A fitted model's guesses for known or invented materials (not simulated directly):

Calculations on Sr at the Bi position in BiPS<sub>4</sub> in Ibca, #73 (Δμ at the growth limit of lowest defect ΔH<sub>f</sub>) with ML-r2SCAN+rVV10 with HSE06 band edges (remark: further charges may be stable) yield a formation energy for E<sub>F</sub> in the middle of the band gap of 0.36 eV.